Machine-learning estimates, not calculations

| crystal | symmetry | system | functional | result |
|---|---|---|---|---|
| zinc-blende InP | F-43m | Al on In's site next to interstitial O | ML-estimated HSE06 | pair binding energy for Al_In× + O_i× → (Al_In-O_i)× (energy released on pairing) 0.4 eV |
| CuAu-I ordered InGaAs2 | - | (Na_i–Sc_In) defect complex, modeled as an ordered alloy | ML-estimated HSE06 | pair binding energy for EF at the VBM (energy released on pairing) 0.01 eV |
| bixbyite In2O3 | Ia-3 | P on O's site next to interstitial vanadium (V, which isn't a vacancy) | surrogate HSE06 | pair binding energy for P_O••••• + vanadium_i••• → (P_O-vanadium_i)•••••••• (energy released on pairing) -3.25 eV |
| diamond (carbon) | - | (Sn_C–Ga_C) defect complex | ML-HSE06 | pair binding energy for EF at the VBM (energy released on pairing) 3.21 eV |
| 2H-MoS2 | P63/mmc | Li on Mo's site next to interstitial Mn | ML-estimated HSE06 | pair binding energy for Li_Mo′′ + Mn_i• → (Li_Mo-Mn_i)′ (energy released on pairing) 3.01 eV |
| α-quartz silica | P3_221 | (C_i–Al_Si) defect complex | estimated HSE06 | pair binding energy for Al_Si′ + C_i•• → (Al_Si-C_i)• (energy released on pairing) 3.08 eV |
| magnesium oxide (MgO) | - | (F_O–C_O) defect complex | estimated HSE06 | pair binding energy for C_O′ + F_O• → (C_O-F_O)× (energy released on pairing) 0.63 eV |
| fluorite calcium fluoride | - | (Te_F–Li_Ca) defect complex | estimated HSE06 | pair binding energy for Li_Ca′ + Te_F′ → (Li_Ca-Te_F)′′ (energy released on pairing) 0.53 eV |
| HfO2 | Pca21 | B on Hf's site next to Sr on Hf's site | surrogate HSE06 | pair binding energy for B_Hf′′′ + Sr_Hf′′ → (B_Hf-Sr_Hf)′′′′′ (energy released on pairing) -0.34 eV |
| silicon (Si) | - | (N_i–Zn_Si) defect complex | surrogate HSE06 | pair binding energy for Zn_Si′ + N_i• → (Zn_Si-N_i)× (energy released on pairing) 1.55 eV |
| zircon (ZrSiO4) | - | (O_i–N_O) defect complex | surrogate HSE06 | pair binding energy for N_O•• + O_i• → (N_O-O_i)••• (energy released on pairing) 3.76 eV |
| zinc oxide (ZnO) | - | (C_i–Al_Zn) defect complex | surrogate HSE06 | pair binding energy for Al_Zn• + C_i× → (Al_Zn-C_i)• (energy released on pairing) 0.07 eV |